Predictions of a model fitted to DFT for real and hypothetical materials

Compound, Method, Remark, Unrelaxed work of separation [J/m²]
Pt3Cu gate electrode on amorphous HfO2, ML-r2SCAN, a learned potential made the glass, 1.7
Ti3Tc gate electrode on amorphous Al2O3, ML-r2SCAN, a learned potential made the glass, 3.6